Crystal & Space group & Case & Method & Remark & Result \\
\hline
monoclinic Ga2(SeO3)3 & P21/c & thulium substitutional on gallium, at the allowed chemical potentials that minimize its formation energy & ML-r2SCAN with HSE06 band edges & further charges may be stable & defect formation energy at mid-gap 1.0 eV \\
AlBLiMgNaTe₅ & No. 20 & interstitial N (Nᵢ) & an ML model of the study of a defect (r2SCAN, against HSE06's band edges) & further charges may be stable & ΔHf of the defect at EF = E_VBM + Eg/2 in its most favorable growth limit 3.3 eV \\
strontium gallium niobium oxide Sr₂GaNbO₆ & No. 6 & O self-interstitial (Oᵢ), in the growth that favours it most & ML-r2SCAN with HSE06 band edges & further charges may be stable & defect formation energy at mid-gap 2.7 eV \\
Ga₄Sb₂SnTe & No. 121 & interstitial C (Cᵢ) & an ML model of the study of a defect (r2SCAN+rVV10, against HSE06's band edges) & further charges may be stable & ΔHf of the defect at EF = E_VBM + Eg/2 in its most favorable growth limit 4.1 eV \\
Gd₁₅H₉Mo₂O₃₃ & No. 176 & Gd self-interstitial (Gdᵢ), in the growth that favours it most & ML-r2SCAN with HSE06 band edges & further charges may be stable & defect formation energy at mid-gap 2.4 eV \\
indium phosphide InP & No. 216 & Zn replacing In (Zn(In)), in the growth that favours it most & ML-r2SCAN+rVV10 with HSE06 band edges & further charges may be stable & defect formation energy at mid-gap 0.2 eV \\
cubic HfO₈W₂ & - & Ag replacing W (Ag(W)), in the growth that favours it most & ML-r2SCAN with HSE06 band edges & further charges may be stable & defect formation energy at mid-gap 4.7 eV \\
As₄SbSiTe₃ & No. 147 & interstitial H (Hᵢ) & an ML model of the study of a defect (r2SCAN+rVV10, against HSE06's band edges) & further charges may be stable & ΔHf of the defect at EF = E_VBM + Eg/2 in its most favorable growth limit 1.1 eV \\
MgS₃Te & No. 173 & vacant Mg site (Va(Mg)), in the growth that favours it most & ML-r2SCAN with HSE06 band edges & further charges may be stable & defect formation energy at mid-gap 1.0 eV \\
SiO2 & P3221 & interstitial H, in the growth that favours it most & ML-r2SCAN with HSE06 band edges & further charges may be stable & defect formation energy at mid-gap 1.9 eV \\
Ga2TeSe2 & I41md & N on Se's site, in the growth that favours it most & ML-r2SCAN+rVV10 with HSE06 band edges & further charges may be stable & defect formation energy at mid-gap 1.7 eV \\
copper tantalum telluride Cu₃TaTe₄ & No. 215 & vacant Ta site (Va(Ta)), in the growth that favours it most & ML-r2SCAN+rVV10 with HSE06 band edges & further charges may be stable & defect formation energy at mid-gap 1.5 eV \\
GeNa₂O₅Sn & No. 36 & vacant Na site (Va(Na)) & an ML model of the study of a defect (r2SCAN+rVV10, against HSE06's band edges, with one trapped carrier's self-interaction removed) & further charges may be stable & ΔHf of the defect at EF = E_VBM + Eg/2 in its most favorable growth limit 1.3 eV \\
Mg2C3 & C2/m & C vacancy, in the growth that favours it most & ML-r2SCAN with HSE06 band edges & further charges may be stable & defect formation energy at mid-gap 1.8 eV \\
YCu3Te3 & R-3 & Hf on Y's site, in the growth that favours it most & ML-r2SCAN+rVV10 with HSE06 band edges & further charges may be stable & defect formation energy at mid-gap 1.2 eV \\
indium aluminum phosphide InAl₂P₃ & No. 9 & N replacing P (N(P)), in the growth that favours it most & ML-r2SCAN with HSE06 band edges & further charges may be stable & defect formation energy at mid-gap 1.5 eV \\